BaCl2·H2O (Pnma, No. 62) was studied in ML-r2SCAN, where its high-frequency dielectric constant equals 2.83. Within ML-HSE06, SrBa3Ge2O8 (P-3m1, No. 164) is found to have a high-frequency dielectric constant of 3.23. Within ML-r2SCAN, VTiPb2O6 (Cc, No. 9) is found to have a high-frequency dielectric constant of 6.29. AlPb2TlSe4 (C2/m, No. 12) was studied in ML-r2SCAN, where its high-frequency dielectric constant equals 10.1. Within ML-r2SCAN, V3Rb2Cs3P2O15 (P-1, No. 2) is found to have a clamped-ion permittivity ε_∞ computed with the r2SCAN functional of 2.67. Within ML-HSE06, VCdAgO4 (Pnma, No. 62) is found to have a high-frequency dielectric constant of 4.21. RbCsC2O4 (Pnma, No. 62) was studied in ML-r2SCAN and r2SCAN+rVV10, where its high-frequency dielectric constant equals 2.36. TaBa16P7O24N8 (Cm, No. 8) was studied in ML-r2SCAN, where its clamped-ion permittivity ε_∞ computed with the r2SCAN functional equals 3.57. Within ML-r2SCAN, HfAg2S3 (Cmce, No. 64) is found to have a clamped-ion permittivity ε_∞ computed with the r2SCAN functional of 8.8. Within ML-r2SCAN, MgCdSi2P4 (I-4, No. 82) is found to have a clamped-ion permittivity ε_∞ computed with the r2SCAN functional of 8.6. Within ML-r2SCAN, Al2GeO4F2 (Pnma, No. 62) is found to have a high-frequency dielectric constant of 2.74. TlCuZrSe3 (Cm) was studied in ML-r2SCAN, where its high-frequency dielectric constant equals 10.8. Within ML-r2SCAN, TiSnPb6O16 (R-3m) is found to have a high-frequency dielectric constant of 6.33. Li4ZnTcH7 (I4/m) was studied in ML-HSE06, where its high-frequency dielectric constant equals 4.74. Hf5SrBa4O15 (R-3m, No. 166) was studied in ML-HSE06, where its high-frequency dielectric constant equals 4.07. zincblende zinc polonide was studied in ML-HSE06, where its high-frequency dielectric constant equals 10.7. Within ML-HSE06, Pd2Ag4O5 (P4_222, No. 93) is found to have a high-frequency dielectric constant of 8.0. Within ML-r2SCAN+U and HSE06, W3TiO8 (P6_3mc, No. 186) is found to have a high-frequency dielectric constant of 7.13. Within ML-r2SCAN, SnCuLiO4 (C2/m, No. 12) is found to have a clamped-ion permittivity ε_∞ computed with the r2SCAN functional of 5.86. GaCrV8Na2O24 (C2/c, No. 15) was studied in ML-HSE06, where its high-frequency dielectric constant equals 3.78. Within ML-r2SCAN+U and HSE06, VGaO3 (P6_3/mmc, No. 194) is found to have a high-frequency dielectric constant of 4.44. Rh3AgLi2O6 (P1, No. 1) was studied in ML-r2SCAN, where its high-frequency dielectric constant equals 8.3. CuLa3O6 (Imm2, No. 44) was studied in ML-r2SCAN, where its high-frequency dielectric constant equals 5.28. Within ML-r2SCAN, NaSbSe2 (Fd-3m) is found to have a high-frequency dielectric constant of 10.6. Within ML-r2SCAN+U, V2Mg3O5 (Immm, No. 71) is found to have a high-frequency dielectric constant of 4.07. Within ML-r2SCAN, Hf3O4N2H2 (I-42m, No. 121) is found to have a high-frequency dielectric constant of 4.38. Within ML-r2SCAN, TaAl2LiN4 (Pc, No. 7) is found to have a high-frequency dielectric constant of 4.89. CaBe4Sn2PbO10 (C2/c) was studied in ML-r2SCAN, where its clamped-ion permittivity ε_∞ computed with the r2SCAN functional equals 4.01. Within ML-r2SCAN+U and HSE06, CaAlF5 (R-3c) is found to have a high-frequency dielectric constant of 1.87. PtFeTeO6 (P-31c, No. 163) was studied in ML-HSE06, where its high-frequency dielectric constant equals 5.32. Within ML-r2SCAN, ZnH4Pb4O4 (C2/c, No. 15) is found to have a high-frequency dielectric constant of 5.37. boron subarsenide (Cmce, No. 64) was studied in ML-r2SCAN and r2SCAN+rVV10, where its high-frequency dielectric constant equals 7.30.